| Compound | Symmetry | Theory | Im(ε) at 633 nm |
|---|---|---|---|
| Fe3RhO | Cmcm | ML-r2SCAN | 21.5 |
| Ag8AuSe4H3 | R-3m | ML-r2SCAN | 5.2 |
| BaLa2Pt7B2 | R-3m | ML-r2SCAN | 18.0 |
| Cu5B2IrPt2 | C2/m | ML-r2SCAN | 20.4 |
| ordered W0.75Mo0.25Np | P4/mmm | ML-r2SCAN | 29.8 |
| La6AlTe2S3 | C2/m | ML-r2SCAN+rVV10 | 5.8 |
| HfZnSb2 | Amm2 | ML-r2SCAN | 17.4 |
| CrIr2 | Cmcm | ML-r2SCAN | 40.4 |
| Ti3PdIr2InAl2 | Amm2 | ML-r2SCAN | 27.5 |
| Mg3Au12Rh | P4/mmm | ML-r2SCAN | 11.4 |
| UGe2PtRh | Fm-3m | ML-r2SCAN | 17.6 |
| Ti2SnC | P6_3/mmc | ML-r2SCAN | 17.4 |
| Ru3N2S2 | C2/m | ML-r2SCAN+rVV10 | 22.0 |
| Zr23N6 | Fm-3m | ML-r2SCAN | 20.4 |
| TbPdIr | P-62m | ML-r2SCAN | 24.7 |
| Sr6Ga12Fe3Bi2Pd16Ru | C2/m | ML-r2SCAN | 16.6 |
| Sr2MgAg4Ga3 | P-4m2 | ML-r2SCAN | 11.8 |
| Sr3Pd2Ir4 | C2/m | ML-r2SCAN | 18.8 |
| Sc16Si2Ge2Te7S7 | P31m | ML-r2SCAN+rVV10 | 10.7 |
| Ni3Rh4Ir2 | C2/m | ML-r2SCAN | 34.2 |
| SrSn | Pnma | ML-r2SCAN | 16.5 |
| Hf2Mn6Nb4Sn3As | P4mm | ML-r2SCAN | 22.7 |
| CaPd8Al2 | Immm | ML-r2SCAN | 20.0 |
| Ca3IrCo3 | Cmcm | ML-r2SCAN | 17.8 |